Learned estimates of DFT results for materials that may not exist

P63mc ZnO(0001)A on R-3m B6As(0001), fit 3 was studied in ML-r²SCAN+rVV10 with HSE06 band edges, where its valence band lineup (ZnO measured from B6As) equals -0.6 eV.

Within ML-HSE06 + spin-orbit coupling, the junction between Si1−xGex (x = 0.5) and Al0.1875Ga0.8125As0.875P0.125 grown on Ge(001) (remark: this method failed a lab check) is found to have a conduction band lineup (Al0.1875Ga0.8125As0.875P0.125 measured from Si0.5Ge0.5) of 0.4 eV.

Within ML-DFT-r2SCAN, the (111) surface plane of spinel Ni3Se4 is found to have a vacuum work function of 5.2 eV.

a Hf3Ta gate on HfSiO4, with 4.5 O/nm² at the interface was studied in ML-DFT-r2SCAN (remark: a learned potential made the glass; this method failed a lab check), where its effective work function of the metal on the dielectric equals 3.9 eV.

SiGe with a La2Nb2O7 overlayer was studied in ML-r²SCAN with hybrid band edges (remark: a learned potential made the glass; this method failed a lab check), where its conduction band offset (barrier for electrons) equals 1.5 eV.

the AgC2NH2I homobilayer was studied in ML-r²SCAN+rVV10 (remark: this method failed a lab check), where its separation work equals 0.27 J/m^2.

N2NbSr in P4/nmm, #129 was studied in ML-DFT-r2SCAN, where its estimated VBM–CBM gap equals 0.0 eV.

As3Sb3Sc10 in P-62m, #189 was studied in ML-DFT-HSE06, where its estimated VBM–CBM gap equals 0.0 eV.